A machine-learned model estimated all of the following values to approximate the stated functional; they are not calculations or measurements. Some random noise has been added.

What does estimated r2SCAN meta-GGA give for the segregation energy of Mn at an interstitial site at the junction of LaSi and Ge(001) (remark: an idealized interface)? -2.1 eV.
What does estimated r2SCAN meta-GGA give for the dopant segregation energy (positive if the dopant prefers the semiconductor interior to every interface site) of Sn on the Si sublattice at the plane of contact between a-SiO2 and SiGe3(001) (remark: an idealized interface; a learned potential made the glass)? -0.6 eV.
Estimated HSE06 hybrid DFT predicts the E_bind (neutral pair from neutral constituents, energy cost of separating the pair) for the complex formed by substitutional Li and Cu in an interstitial position in Si to be 3.3 eV.
Our estimated r²SCAN+rVV10 estimate of the work of separation after relaxation for the In(101)/NbSi2(0001) junction incorporating 10.1 O atoms per square nanometre (remark: this method has passed no lab check, and failed one on pairs that react) is 0.78 J/m^2.
Here the binding energy Eb (neutral defects, energy released on pairing) for a pair made of substitutional Zn on the Ge site and substitutional Zr on the Si site in zincblende SiGe (long-range-ordered alloy) is given by estimated HSE06 hybrid DFT as about 1.0 eV.
What does estimated HSE06 hybrid DFT give for the interstitial trapping energy of the defect in diamond-cubic Ge (Fd-3m) made by adding Fe at an interstitial site to a vacancy whose nearest neighbours include three Se (remark: all defects neutral)? 1.90 eV.
Next is an overlayer of Pd(111) on RuO2(110) with 3.8e14 B atoms per square centimetre at the buried interface (remark: this method has passed no lab check, and failed one on pairs that react), where estimated r²SCAN+rVV10 puts the relaxed work of separation at about 2.5 J/m^2.
Evaluating the binding energy (isolated defects minus complex) for neutral pair from neutral constituents for a defect pair of Au in an interstitial position and a substitutional Zr impurity at the Ti site in rutile TiO2 (P4_2/mnm) with estimated HSE06 hybrid DFT gives 0.3 eV.
Turning to an overlayer of Sr(111) on W2B(101) with a sheet density of 1.2e15 Cl atoms per cm² at the buried interface (remark: this method has passed no lab check, and failed one on pairs that react), the estimated r²SCAN+rVV10 work of separation (relaxed separated slabs minus the joined interface, per unit area, with the impurity on its preferred side) amounts to about 1.2 J/m^2.
The segregation energy (energy change on moving the dopant from inside the semiconductor to its most stable interface site) obtained with estimated r2SCAN meta-GGA for an extra Cu atom between lattice sites in the interfacial region of Li/Ge(110) (remark: an idealized interface) is -1.39 eV.
Method: estimated r²SCAN+rVV10; property: relaxed work of separation (impurity left on the energetically preferred surface); structure: the Ru(0001)/MoO3(100) interface with H impurities at 1.0e15 cm⁻² (remark: this method failed a lab check: a work of adhesion's change between two substrates); value: 1.0 J/m^2.
Our estimated HSE06 hybrid DFT estimate of the pair binding energy (neutral pair from neutral constituents, isolated defects minus complex) for the (Y<sub>Sn</sub> + Ag<sub>i</sub>) complex in cassiterite (tin dioxide) is 2.9 eV.
